Approximate values from a learned model for real and hypothetical materials (not calculations).

With an ML model of a dielectric-dependent hybrid + spin-orbit coupling, we obtain for Ba0.5Pb0.5TiO3/SrHf0.25Sn0.75O3 on Y0.5Bi0.5Al0.25Sc0.75O3(001) (remark: this method failed a lab check) a hole barrier from the first layer into the second of 1.62 eV.
With ML-r²SCAN, we obtain for the (100) surface of Hf2Co2Pd (P4/mbm) a work function of 3.97 eV.
Calculations on the (100) surface of magnesium germanium nitride (Pna21) with an ML model of the study of adsorption in HSE06 (starting from r2SCAN's structures) yield an adsorption energy of OH by HSE06 of 0.06 eV.
With ML-r2SCAN+rVV10, we obtain for Ge13O10S3 (R3) (temperature: 300) a mean lattice thermal conductivity with one isotope of each element at 300 K by the Boltzmann equation in r2SCAN of 3.3 W/(m K).